These notes report only estimates from a machine-learned model of what the named methods would give, not calculations or measurements. Some random noise has been added.

The entry for Sn(100) on 4H-type SiC(11-20) with S at a coverage of 0.75 ML where the two meet (remark: this method failed its lab check) records the surrogate r2SCAN+rVV10 impurity-modified work of separation as 1.0 J/m².
Next is a pair of adjacent defects in rutile SnO2 comprising an interstitial C atom and one Al atom in an interstitial position, where surrogate HSE06 puts the binding energy (cost of moving the two defects far apart, all species neutral) at 1.07 eV.
For an extra F atom between lattice sites adjacent to one W atom in an interstitial position in SiGe, ordered as zinc blende (the real alloy is random) (remark: all defects neutral), the pair binding energy at the surrogate HSE06 level of theory is 1.2 eV.
For a defect pair in germanium with the Zn interstitial next to substitutional Li, the pair stabilization energy (energy saved by combining two neutral defects into a neutral complex) at the surrogate HSE06 level of theory is 2.3 eV.
The surrogate r2SCAN work of separation (relaxed, with the impurity staying on whichever surface gives the lower energy) for Ru(0001) on Ni2B(101) (CuAl2 structure) with 11.0 Cl atoms per square nanometre trapped beneath the film (remark: not checked against measurements) is about 0.7 J/m2.
Q: What is the surrogate r2SCAN interface segregation energy (lowest-energy interface site minus semiconductor bulk site) for a single N interstitial at the junction of Au (fcc) and Si(110) (remark: an idealized interface)? A: about -1.5 eV.
With the surrogate r2SCAN+rVV10 functional, the relaxed separation work for rock salt-type HfC(001) covered first with C at a dose of 1.1e15 cm^-2 and then with Fe(110) (remark: this method has passed no lab check, and failed one on pairs that react) works out to 3.2 J/m2.
Surrogate HSE06 predicts the binding energy (drop in energy from two distant neutral defects to one neutral pair) for a defect pair in Si (Fd-3m) with the Bi_Si substitutional defect next to Ni on the Si sublattice to be about 1.75 eV.
For the association energy (energy released on pairing, with all species neutral) of a single O interstitial immediately neighbouring the Hf-on-Al substitution in AlAs, surrogate HSE06 yields 2.3 eV.
The table lists the surrogate HSE06 binding energy (neutral pair relative to its separate neutral parts, positive if bound) for Cl on the Ge sublattice with Si at a site normally held by Ge as its nearest neighbour in germanium as 0.20 eV.
At the surrogate r2SCAN+rVV10 level, the relaxed separation energy per unit area for Al-ended 211 MAX-type Nb2AlC(0001) coated with Bi(0001), with Cl at a dose of 1.3e15 cm^-2 at the boundary (remark: this method has passed no lab check, and failed one on pairs that react) is about 0.6 J/m2.
Turning to interstitial Pt as a nearest neighbour of one Ni atom in an interstitial position in MoS2 (P63/mmc), the surrogate HSE06 defect binding energy (pair and separate parts all uncharged, positive means bound) amounts to about 0.98 eV.
This section concerns the Ag(111)/wolframite-type InTaO4(010) stack with S at a coverage of 0.85 ML between the layers (remark: not checked against measurements), whose relaxed interfacial work of separation in surrogate r2SCAN is about 0.0 J/m2.
Turning to the Sb-on-O substitution with Fe at an interstitial site as its nearest neighbour in β-Ga2O3, the surrogate HSE06 neutral-pair binding energy amounts to about 1.3 eV.
With surrogate HSE06, the association energy (energy released on pairing, with all species neutral) for one P atom in place of a host N atom and S at an interstitial site side by side in GaN (P63mc) is 1.0 eV.
Q: What is the surrogate r2SCAN+rVV10 relaxed separation work for Sb(0001) in contact with C-ended ζ-Fe2N-type W2C(110) across an interface containing C at 1.12 monolayer coverage (remark: this method has passed no lab check, and failed one on pairs that react)? A: 0.6 J/m2.
